Machine-learning estimates, not calculations

I4/m Hf5Te4(110) on P-3m1 Sb2Te(0001) / estimated r2SCAN+rVV10 / work of separation W_sep: 0.6 J m-2
P63/mmc Ti2AlN(10-10) on P-6m2 WN(10-10) / estimated r2SCAN+rVV10 / work of separation W_sep: 2.1 J m-2
LiZn(110)/Pd(100) interface / estimated r2SCAN+rVV10 / work of separation W_sep: 3.7 J m-2
P6/mmm ZrB2(10-11) on Fm-3m ScB12(110) / estimated r2SCAN+rVV10 / work of separation W_sep: 4 J m-2
IrGe(001)/MgF2(100) interface / estimated r2SCAN+rVV10 (remark: this method failed a lab check: work of separation) / work of separation W_sep: 0.4 J m-2
Ti3SiC2(0001)/BaCO3(001) interface / estimated r2SCAN+rVV10 (remark: this method failed a lab check: work of separation) / work of separation W_sep: 1 J m-2
ZrGe2(010)/NbIr(100) interface / estimated r2SCAN+rVV10 / work of separation W_sep: 4.4 J m-2
Pm-3m TaIr3(111) on P42/mnm ZnF2(101) / estimated r2SCAN+rVV10 (remark: this method failed a lab check: work of separation) / work of separation W_sep: 1.5 J m-2
Ca(100)/Rb2O(110) interface / estimated r2SCAN+rVV10 (remark: this method failed a lab check: work of separation) / work of separation W_sep: 0.9 J m-2
YGe(001)/MgO2H2(0001) interface / estimated r2SCAN+rVV10 (remark: this method failed a lab check: work of separation) / work of separation W_sep: 0.8 J m-2
ZrSe3(001)/Sb2Te3(0001) interface / estimated r2SCAN+rVV10 / work of separation W_sep: 0.3 J m-2
P63/mmc Tc(0001) on I41/amd Sn(100) / estimated r2SCAN+rVV10 / work of separation W_sep: 2.9 J m-2
Sb(0001)/Ti-terminated Ti3AlC2(0001) / estimated r2SCAN+rVV10 (remark: this method has passed no lab check, and failed one on pairs that react) / work of separation W_sep: 2.2 J m-2
FeNi3(100)/Cu(111) interface / estimated r2SCAN+rVV10 / work of separation W_sep: 3.9 J m-2
I41md TaAs(001) on C2/c LiTa3O8(110) / estimated r2SCAN+rVV10 (remark: this method failed a lab check: work of separation) / work of separation W_sep: 0.6 J m-2
Li(110)/β-gallia-type Ga2O3(010) / estimated r2SCAN+rVV10 (remark: this method failed a lab check: a work of adhesion's change between two substrates) / work of separation W_sep: 3.1 J m-2
hexagonal Co(10-11)/BaPd(111) interface / estimated r2SCAN+rVV10 / work of separation W_sep: 2 J m-2
hexagonal MoTe2(0001)/Zr2N2S(0001) interface / estimated r2SCAN+rVV10 / work of separation W_sep: 0.6 J m-2
MnGa(001)/Ca4Al6O13(100) interface / estimated r2SCAN+rVV10 (remark: this method failed a lab check: work of separation) / work of separation W_sep: 1.2 J m-2
Pnnm RuSb2(110) on Pnma CaSnO3(100) / estimated r2SCAN+rVV10 / work of separation W_sep: 1 J m-2
Pm-3m SrMg(110) on I41/amd Sn(100) / estimated r2SCAN+rVV10 / work of separation W_sep: 1.5 J m-2
SiS2(010)/CaHI(001) interface / estimated r2SCAN+rVV10 / work of separation W_sep: 0.2 J m-2
Fm-3m PtIn2(110) on Pm-3m FeCo(110) / estimated r2SCAN+rVV10 / work of separation W_sep: 2.9 J m-2
Sr(111)/SrO(110) / estimated r2SCAN+rVV10 (remark: this method failed a lab check: a work of adhesion's change between two substrates) / work of separation W_sep: 1.1 J m-2